Surrogate-model predictions

Compound; Theory; Remark; Result
Sr (001)/LaAlO3 (11−20) stack; ML-r2SCAN+rVV10; this method failed a lab check: a work of adhesion's change between two substrates; interfacial cleavage energy 0.92 J/m²
orthorhombic Ag2O3 (010) covered by B2 TiRe (110); ML-r2SCAN+rVV10; this method failed a lab check: work of separation; work of separation (WoS) 9.04 J/m²
cubic YIr2 (110) covered by cubic SrPd2 (110); ML-r2SCAN+rVV10; -; work of separation (WoS) 3.73 J/m²
α-Mg3Sb2 (0001) covered by cubic GaAs (111)B; ML-r2SCAN+rVV10; -; work of separation (WoS) 1.29 J/m²
tetragonal Cu2WS4 (001) covered by cubic TmMg (110); ML-r2SCAN+rVV10; this method failed a lab check: work of separation; work of separation (WoS) 1.52 J/m²
cubic SrPd2 (100) covered by tetragonal SrGa4 (112); ML-r2SCAN+rVV10; -; work of separation (WoS) 2.14 J/m²
I-4 Ni3P(101) on Cmcm Hf3AlN(010); ML-r2SCAN+rVV10; -; work of separation (WoS) 4.67 J/m²
hexagonal PdTe (10-11) covered by cubic LaS (100); ML-r2SCAN+rVV10; -; work of separation (WoS) 1.61 J/m²
tetragonal Si3Ge (110) [diamond structure (100)] covered by cubic SrPd2 (100); ML-r2SCAN+rVV10; this method failed a lab check: work of separation; work of separation (WoS) 3.24 J/m²
monoclinic Ta2O5 (110) covered by orthorhombic Cr3C2 (001); ML-r2SCAN+rVV10; this method failed a lab check: work of separation; work of separation (WoS) 2.27 J/m²
bcc Ta (111) covered by trigonal IrGe4 (0001); ML-r2SCAN+rVV10; -; work of separation (WoS) 4.27 J/m²
trigonal CaZn2P2 (10-11) covered by orthorhombic Ge2ON2 (100); ML-r2SCAN+rVV10; -; work of separation (WoS) 1.59 J/m²
B2 YAg (111) covered by tetragonal Ta2Si (112); ML-r2SCAN+rVV10; -; work of separation (WoS) 3.51 J/m²
trigonal Ta2C (10-10) covered by monoclinic MoO2 (10-1); ML-r2SCAN+rVV10; -; work of separation (WoS) 4.67 J/m²
α-Ti3SiC2 (10-12) covered by pyrite-type PdAs2 (100); ML-r2SCAN+rVV10; -; work of separation (WoS) 2 J/m²
rhombohedral RbHoSe2 (10-14) covered by tetragonal BaTiO3 (210); ML-r2SCAN+rVV10; -; work of separation (WoS) 1.34 J/m²
P4/mbm Hf3Ge2(111) on R-3m RbTmS2(10-11); ML-r2SCAN+rVV10; this method failed a lab check: work of separation; work of separation (WoS) 1.7 J/m²
L12 ThRh3 (111) covered by cubic HfRu (111); ML-r2SCAN+rVV10; -; work of separation (WoS) 3.92 J/m²
Mg (0001)/YTaO4 (−111) stack; ML-r2SCAN+rVV10; this method failed a lab check: a work of adhesion's change between two substrates; interfacial cleavage energy 0.71 J/m²
trigonal TiS2 (0001) covered by zircon-type HfSiO4 (100); ML-r2SCAN+rVV10; -; work of separation (WoS) 0.33 J/m²
hexagonal NbB2 (10-11) covered by B27-TiB (210); ML-r2SCAN+rVV10; -; work of separation (WoS) 3.79 J/m²
F-43m CdTe(100) on R-3c AlF3(10-14); ML-r2SCAN+rVV10; -; work of separation (WoS) 0.45 J/m²
P63/m Nb3S4(10-10) on P4/mbm Ta3B2(100); ML-r2SCAN+rVV10; -; work of separation (WoS) 3.5 J/m²
Pm-3m LuPd(100) on P-3m1 Sc2C(01-11); ML-r2SCAN+rVV10; -; work of separation (WoS) 2.41 J/m²